Surrogate-model predictions

BaTe3(100) on top of BeO(10-10) | surrogate r2SCAN+rVV10 | work per unit area to separate the interface into two free surfaces: 0.36 J m⁻²
Ti5Si4(101) on top of InSb(110) | surrogate r2SCAN+rVV10 (remark: this method failed a lab check: work of separation) | work per unit area to separate the interface into two free surfaces: 1.9 J m⁻²
Ta(100) on top of Y2Ge2O7(001) | surrogate r2SCAN+rVV10 (remark: this method failed a lab check: work of separation) | work per unit area to separate the interface into two free surfaces: 2.96 J m⁻²
HfH2(101) on top of rhombohedral Al2O3(01-12) | surrogate r2SCAN+rVV10 (remark: this method failed a lab check: work of separation) | work per unit area to separate the interface into two free surfaces: 1.18 J m⁻²
Fm-3m Th(110) on Pnma SrZrO3(001) | surrogate r2SCAN+rVV10 (remark: this method failed a lab check: work of separation) | work per unit area to separate the interface into two free surfaces: 1.61 J m⁻²
TiGe2(111) on top of TiB(101) | surrogate r2SCAN+rVV10 | work per unit area to separate the interface into two free surfaces: 3.68 J m⁻²
P6/mmm TiB2(10-12) on Cmcm TiSi2(010) | surrogate r2SCAN+rVV10 | work per unit area to separate the interface into two free surfaces: 3.6 J m⁻²
Pd(111) on top of OsAl2(001) | surrogate r2SCAN+rVV10 (remark: this method failed a lab check: work of separation) | work per unit area to separate the interface into two free surfaces: 4.58 J m⁻²
hexagonal La(0001) on top of KLaO2(0001) | surrogate r2SCAN+rVV10 (remark: this method failed a lab check: work of separation) | work per unit area to separate the interface into two free surfaces: 0.29 J m⁻²
Pt(111) on top of MnPt(110) | surrogate r2SCAN+rVV10 | work per unit area to separate the interface into two free surfaces: 4.24 J m⁻²
Mo2C(010) on top of Ta2Se3(10-1) | surrogate r2SCAN+rVV10 | work per unit area to separate the interface into two free surfaces: 1.84 J m⁻²
Sb2S3(100) on top of InGaP2(100) [zincblende (110)] | surrogate r2SCAN+rVV10 | work per unit area to separate the interface into two free surfaces: 0.39 J m⁻²
ZrNi3(10-10) on top of YGe(001) | surrogate r2SCAN+rVV10 | work per unit area to separate the interface into two free surfaces: 3.1 J m⁻²
Sr3P2O8(01-12) on top of rhombohedral LaAlO3(10-14) | surrogate r2SCAN+rVV10 | work per unit area to separate the interface into two free surfaces: 1.25 J m⁻²
NbGa3(001) on top of CuAlSe2(110) | surrogate r2SCAN+rVV10 (remark: this method failed a lab check: work of separation) | work per unit area to separate the interface into two free surfaces: 1.28 J m⁻²
NbAu2(11-20) on top of Ni2Ge(100) | surrogate r2SCAN+rVV10 | work per unit area to separate the interface into two free surfaces: 3.05 J m⁻²